Machine-learning estimates, not calculations

Compound	Functional	Remark	Work of separation [J/m²]
PdGa (100) grown on ferroelectric orthorhombic ZrO2 (100)	ML-estimated r2SCAN+rVV10	this method failed a lab check: work of separation	1.12